LiCdPO₄ (space group Pnma) by ML-r2SCAN+U and HSE06 => ionic permittivity 5.6
La₂GeSe (space group I4₁/amd) by ML-r2SCAN => universal anisotropy index 0.99
Si₀.₅₆B₀.₂₇Na₀.₁₇O₁.₆₁ glass by ML-r2SCAN with HSE06's shift (remark: a learned potential made the glass; this method failed a lab check) => refractive index at 633 nm 1.467
Mg₄ZrN₄ (space group P1̄) by ML-r2SCAN => estimated gap slope with log volume -1.94 eV